Estimates, from a fitted model

For each compound: ML-estimated lattice contribution to the thermal conductivity [W/(m K)]; ML-estimated bulk modulus K [GPa]; ML-estimated enthalpy of formation ΔH_f [eV/atom]; ML-estimated Debye temperature [kelvin]
Rb2P2Pd is 1.10 22.1 -0.60 180
ordered Ba0.5Ca0.5P is 2.51 45.5 -1.20 290
Sb1.92Bi0.08Se3 is 0.66 31.7 -0.25 180
Ta0.81Co0.99Ru0.01Sb is 2.84 154 -0.30 330
Rb2GeP2 is 1.26 20.9 -0.48 190
ZrCo0.77Ir0.23Sb is 10.3 141 -0.85 360
CuK0.4Ga0.6Te2 is 1.14 31.7 -0.45 170
YGaFe8Ni3 is 6.5 132 -0.18 380
Pr2Ni7Sb4 is 2.59 116 -0.59 300
NbFeRh is 9.0 230 -0.30 380
Ag2In2Te3S [C2] is 0.65 39.2 -0.35 160
Pb0.75Ca0.25Te0.45Se0.35S0.2 is 0.75 42.8 -0.81 180
Sr0.9405Ba0.0095Fe4Sb12 is 1.78 89 -0.20 290
Ta0.81Mn0.02Co0.98Sb [F-43m] is 2.91 154 -0.30 310
GeCr3SbTe7 is 1.15 39.9 -0.31 190
Nb0.799Ru0.051CoSb is 3.43 146 -0.34 360